These calculated values have been blurred a little, so none is exact.

System: a HfSe3/PtSe2 van der Waals heterostructure (remark: this method failed a lab check: barrier for holes); functional: approximate r²SCAN+rVV10 with HSE06 band edges; E_v(PtSe2) - E_v(HfSe3): about 0.06 eV.
In the approximate DFT (r2SCAN) description of Sn in place of Ge or Si at the interface of Ge on Si(001) (1.69×10¹⁴ per cm²), the change in the band-edge discontinuities (Ge side minus Si side) is 0.0 eV.
Note that the approximate r²SCAN+rVV10 with HSE06 band edges E_v(BaTiO3) - E_v(SiC) for SiC (110) [F-43m] covered by orthorhombic perovskite BaTiO3 (100) is about -2.31 eV.
The approximate PBE0 result for the transition level (7+/5+) above E_v of a defect pair of a Lu dopant on a Hf site and a S dopant on an O site (Lu_Hf–S_O) in monoclinic hafnium(IV) oxide (remark: Lu_Hf–S_O(+7) may not be converged; the host may rearrange around Lu_Hf–S_O(+5); Lu_Hf–S_O(+5) may not be converged; a level of Lu_Hf–S_O may be missing) is 0.91 eV.
The approximate DFT (r2SCAN) value of the average segregation energy per defect for a Σ = 7 (123) boundary in W with O inserted into interstice 1 is -3.12 eV.
Approximate DFT (r2SCAN) impurity energy at the interface relative to the Si interior for interstitial Na at the Si0.75Ge0.25/Si(001) interface (0.84×10¹⁴ atoms/cm²) (remark: the alloy is an ordered stand-in): -0.17 eV.
Q: What is the approximate hybrid DFT (HSE06) E_v(In0.5Al0.5As) - E_v(In0.5Ga0.5As) for the interface of In0.5Al0.5As on In0.5Ga0.5As(001)? A: -0.27 eV.
Approximate r²SCAN (Ansatz) | a Σ11(113) CSL boundary in Co with N occupying interstice 1 in a 2-fold enlarged cell | average segregation energy per defect | about -0.6 eV
For the junction between Al0.375Ga0.625As0.0625Sb0.9375 and In0.5Al0.5As0.5625Sb0.4375 on a (001) InAs substrate, we find the approximate HSE06 + spin-orbit coupling E_v(Al0.375Ga0.625As0.0625Sb0.9375) - E_v(In0.5Al0.5As0.5625Sb0.4375) to be about 0.39 eV.
If you need the E_c(InOBr) - E_c(HfNCl) for an InOBr/HfNCl van der Waals heterostructure, approximate r²SCAN+rVV10 with HSE06 band edges gives -0.39 eV.
The approximate DFT (r2SCAN) number for the free energy of grain boundary segregation of Re in the Mo matrix (T = 600 K) is -0.41 eV.
We report the approximate DFT (r2SCAN) activation energy for diffusion (E_a) for diffusion of the Ag_Co-V_Co complex in hcp cobalt metal as about 2.84 eV.
Approximate DFT (r2SCAN) | Al migration by the vacancy mechanism in NiSi (Pnma, orthorhombic, on Ni's site, paired with a vacancy of Ni) | highest transition state energy for dopant hopping | about 1.55 eV
Note on a defect pair of a B dopant on a Si site and a Ge vacancy (B_Si–V_Ge) in zinc-blende Si0.5Ge0.5 (long-range-ordered alloy) (remark: B_Si–v_Ge(-1) can rearrange into a lower defect): lowest total energy found for defects 4.6 Å apart minus that of the nearest pair in the -1 charge state with approximate DFT (r2SCAN) is 0.13 eV.
For migration of the Cl interstitial in rutile titanium(IV) oxide (+1 charge state), approximate hybrid DFT (HSE06) gives the migration barrier height along [0 0 1] as 1.14 eV.
The approximate DFT (r2SCAN) functional places the E(impurity in Si0.75Ge0.25) − E(impurity in Si) for interstitial H at the Si0.75Ge0.25/Si(001) interface (1.69×10¹⁴ atoms/cm²) (remark: the alloy is an ordered stand-in) at about 0.09 eV.
The approximate HSE06 + spin-orbit coupling data give the E_c(ZnSe) - E_c(Zn0.625Cd0.375S0.625Se0.3125Te0.0625) for the junction between Zn0.625Cd0.375S0.625Se0.3125Te0.0625 and ZnSe on a (110) ZnSe substrate as about 0.38 eV.
Density functional theory with approximate DFT (r2SCAN) puts the activation energy for diffusion (E_a) for diffusion of the Zr_Al-V_Al complex in fcc aluminium at 1.77 eV.
